# Output of a DFT surrogate for real and hypothetical materials (not first-principles results)

When monoclinic Ag2Ti2GeSe6 (Cc) is calculated with ML-r2SCAN+rVV10, the mean sound speed is 1.99 km/s. When monoclinic Hf3ZrAg2 (P2_1/m) is calculated with ML-r2SCAN, the mean sound speed is 2.30 km/s.